Surrogate-model predictions (not calculations):

When V6Mg2Te20P4O5 (space group P2_1) is calculated with ML-HSE06, the clamped-ion dielectric permittivity ε(∞) is 9.2.
When Mn3Al on an a-SiO2 substrate is calculated with ML-r²SCAN (remark: a learned potential made the glass), the work of separation with slabs frozen at the interface geometry is 0.84 J m⁻².
We ran ML-r2SCAN+rVV10 on amorphous indium gallium hafnium oxide (Ga/(In+Ga+Hf) = 0.4, Hf/(In+Ga+Hf) = 0.13) (remark: a learned potential made the glass) and found that its energy of formation from the elements is -2.15 eV atom⁻¹.
We ran ML-r2SCAN+D3 on amorphous As–Sb–Se (40 at.% As, 11 at.% Sb and 49 at.% Se) (remark: a learned potential made the glass) and found that its form. energy is -0.03 eV atom⁻¹.
When CaY3BiSi3O13 (space group P-3) is calculated with ML-r2SCANh, the static dielectric constant ε_0 is 15.8.
We ran ML-r²SCAN on the a-SiO2/a-HfO2 interface with Zr–Dy oxide interlayer (cation ratio 75:25) (remark: a learned potential made the glass; this method failed a lab check; the HfO2 is largely crystalline) and found that its gate threshold voltage shift is -0.156 V.
When ErLu3Pt2O10 (space group I-42d) is calculated with ML-r²SCAN, the bulk elastic modulus is 191 GPa.
We ran ML-r²SCAN on Bi2TmO4Cl (space group P-1) and found that its bulk elastic modulus is 64 GPa.
When amorphous silicon boron lithium oxide (B/(Si+B+Li) = 0.16, Li/(Si+B+Li) = 0.1) is calculated with ML-r²SCAN (remark: a learned potential made the glass), the static relative permittivity is 4.16.
When ordered Hf0.5Ti1.5N (011) (space group Amm2) is calculated with ML-BEEF-vdW, on RPBE's structures, the ΔE_ads of H* (DFT, BEEF-vdW) is -1.26 eV.
When MnSb2Te4 (space group C2/m) is calculated with ML-r2SCAN+rVV10 (remark: without LO-TO splitting), the highest Γ-point phonon frequency is 182 cm^-1.
When amorphous AlBSiZrON (18.8 at.% Al, 11.5 at.% B, 6.8 at.% Si, 5.5 at.% Zr, 31.5 at.% O and 25.8 at.% N) is calculated with ML-r²SCAN (remark: a learned potential made the glass), the static relative permittivity is 9.7.
We ran ML-r²SCAN on the (100) surface of Mn2GeTe4 (space group I-4) and found that its valence band maximum below the vacuum level is 5.24 eV.
When a film of trigonal CaI2(0001) on trigonal SrSb2O6(11-20) is calculated with ML-r2SCAN+rVV10 with HSE06 band edges, the valence-band edge of CaI2 above that of SrSb2O6 is 1.85 eV.
When amorphous silicon strontium oxide (Sr/(Si+Sr) = 0.04) is calculated with ML-r²SCAN (remark: a learned potential made the glass), the form. energy is -2.94 eV atom⁻¹.
We ran ML-r²SCAN on Mg3SeS2 (space group P-3m1) (remark: without LO-TO splitting) and found that its highest Γ-point phonon frequency is 358 cm^-1.